SrGe(PN4)2 (space group P21/c), (001) surface, from the bulk band edges
functional: ML-DFT-r2SCAN
ionization potential (IP): 6.10 eV

Ra2CoMoO6 (space group C2), (310) surface, from the bulk band edges
functional: ML-r2SCAN+U
ionization potential (IP): 5.03 eV